Estimated by a model fitted to DFT

monoclinic ZrO2, N–F defect pair (N(i)–F(i))
functional: ML-predicted HSE06 hybrid DFT
binding energy E_b for (F(i)–N(i))^3- formed from F(i)^- + N(i)^2- (energy cost of separating the pair): -0.08 eV